## Ca2LaNbO6 [R3, #146], Ti on the La site
ML-DD-RSH-CAM results
remark: further charges may be stable
ε(0/+1) − Ev: 4.82 eV